Estimates, from a fitted model

For each compound: ML-estimated volume per atom [Å^3]; ML-estimated Debye temperature [kelvins]
Ca4Ce2O7: 15.01 458
CdCr2H4O10Rb2: 13.83 266
Bi4IO8Ta: 16.73 237
H4NaO9SiV2 (P4_2/mcm, tetragonal): 10.42 481
Ce5Ga4S5: 23.2 279
Au7GeISe5: 24.5 124
Ba4Sb3: 40.4 158
Nb3SiS6: 18.69 377
MoN2Zn: 10.05 567
H5O5OsV9: 9.02 549
ClNaS3Sb2: 25.5 192
PbHf0.5Ti0.5Fe0.008O3: 13.39 295
Eu3CuSi2Ni: 23.0 240
Cl5I4Mg2Tl5: 32.5 126
Na3CoC2Cl0.5Br0.5O6: 13.27 386
H5LiN5 (Pnma, orthorhombic): 8.77 394
Ir3Nd2Si5: 16.93 337
GeP2: 18.50 346
Mg4O9P2: 11.25 668
Rb2NbO2F3: 18.05 233
P2H10Ag4Cs2O: 15.61 177
GeS5Y2: 21.8 318
Fe3Gd4Na3O27P6: 12.06 479
Ge5K4O12: 14.84 398